Within ML-r2SCAN, a largely disordered Mg3Nb gate electrode on ZrO2 (remark: a learned potential made the glass) is found to have an unrelaxed Wad of 2.8 J/m².

Within ML-r2SCAN, crystalline Fe3WN4 on amorphous HfO2 with 4.5 O/nm² between them (remark: a learned potential made the glass) is found to have an unrelaxed Wad of 3.4 J/m².

Within ML-r2SCAN, a CuSi gate electrode on HfO2, with 2 O/nm² at the interface (remark: a learned potential made the glass) is found to have an unrelaxed Wad of 2.5 J/m².

a Re3Pb gate electrode on SiO2 was studied in ML-r2SCAN (remark: a learned potential made the glass), where its unrelaxed Wad equals 0.1 J/m².

a largely disordered Ni3Ca gate electrode on SiO2 was studied in ML-r2SCAN (remark: a learned potential made the glass), where its unrelaxed Wad equals 2.5 J/m².

largely disordered AuZr on amorphous HfO2 was studied in ML-r2SCAN (remark: a learned potential made the glass), where its unrelaxed Wad equals 3.5 J/m².

crystalline Zr3TaN4 on amorphous SiO2 was studied in ML-r2SCAN (remark: a learned potential made the glass), where its unrelaxed Wad equals 0.5 J/m².

Within ML-r2SCAN, crystalline ZrN on amorphous HfSiO4 (remark: a learned potential made the glass) is found to have an unrelaxed Wad of 1.5 J/m².

a V3Pd gate electrode on HfO2, with 4.5 O/nm² at the interface was studied in ML-r2SCAN (remark: a learned potential made the glass), where its unrelaxed Wad equals 3.2 J/m².

Within ML-r2SCAN, an YPd gate electrode on Al2O3, with 4.5 O/nm² at the interface (remark: a learned potential made the glass) is found to have an unrelaxed Wad of 3.2 J/m².

Within ML-r2SCAN, a crystalline W3Zr gate electrode on HfO2 (remark: a learned potential made the glass) is found to have an unrelaxed Wad of 3.5 J/m².

a Hf3Rh gate electrode on Al2O3 was studied in ML-r2SCAN (remark: a learned potential made the glass), where its unrelaxed Wad equals 3.6 J/m².

a crystalline TaC gate electrode on Al2O3 was studied in ML-r2SCAN (remark: a learned potential made the glass), where its unrelaxed Wad equals 1.4 J/m².

crystalline Pd3Mo on amorphous ZrO2 was studied in ML-r2SCAN (remark: a learned potential made the glass), where its unrelaxed Wad equals 2.0 J/m².

Within ML-r2SCAN, largely disordered NbPt on amorphous Al2O3 with 4.5 O/nm² between them (remark: a learned potential made the glass) is found to have an unrelaxed Wad of 2.8 J/m².

Cu3La on amorphous ZrO2 was studied in ML-r2SCAN (remark: a learned potential made the glass), where its unrelaxed Wad equals 2.9 J/m².

Within ML-r2SCAN, an AlFe gate electrode on HfO2, with 4.5 O/nm² at the interface (remark: a learned potential made the glass) is found to have an unrelaxed Wad of 3.2 J/m².

Within ML-r2SCAN, a crystalline NbRu gate electrode on HfO2 (remark: a learned potential made the glass) is found to have an unrelaxed Wad of 3.2 J/m².

Within ML-r2SCAN, a Mo3Sb gate electrode on ZrO2 (remark: a learned potential made the glass) is found to have an unrelaxed Wad of 0.9 J/m².

Within ML-r2SCAN, an YZn gate electrode on HfO2 (remark: a learned potential made the glass) is found to have an unrelaxed Wad of 3.3 J/m².

a crystalline Hf3NbC4 gate electrode on HfO2 was studied in ML-r2SCAN (remark: a learned potential made the glass), where its unrelaxed Wad equals 1.9 J/m².

Within ML-r2SCAN, a Cd3Al gate electrode on SiO2 (remark: a learned potential made the glass) is found to have an unrelaxed Wad of 0.2 J/m².

Within ML-r2SCAN, a Ca3Os gate electrode on Al2O3 (remark: a learned potential made the glass) is found to have an unrelaxed Wad of 2.5 J/m².

Within ML-r2SCAN, TcZr on amorphous HfO2 with 7 O/nm² between them (remark: a learned potential made the glass) is found to have an unrelaxed Wad of 3.4 J/m².

Within ML-r2SCAN, a MgIr gate electrode on Al2O3 (remark: a learned potential made the glass) is found to have an unrelaxed Wad of 2.1 J/m².

Within ML-r2SCAN, a crystalline Lu3Mg gate electrode on ZrO2 (remark: a learned potential made the glass) is found to have an unrelaxed Wad of 4.8 J/m².

NiHf on amorphous Al2O3 with 4.5 O/nm² between them was studied in ML-r2SCAN (remark: a learned potential made the glass), where its unrelaxed Wad equals 3.3 J/m².

a Pt3Cu gate electrode on SiO2 was studied in ML-r2SCAN (remark: a learned potential made the glass), where its unrelaxed Wad equals 0.5 J/m².

Within ML-r2SCAN, Ni3Zr on amorphous HfO2 (remark: a learned potential made the glass) is found to have an unrelaxed Wad of 2.8 J/m².

Within ML-r2SCAN, largely disordered W3Ba on amorphous HfSiO4 (remark: a learned potential made the glass) is found to have an unrelaxed Wad of 2.5 J/m².

a crystalline Ir3Ru gate electrode on Al2O3 was studied in ML-r2SCAN (remark: a learned potential made the glass), where its unrelaxed Wad equals 1.3 J/m².

Within ML-r2SCAN, an AlBa gate electrode on SiO2 (remark: a learned potential made the glass) is found to have an unrelaxed Wad of 2.1 J/m².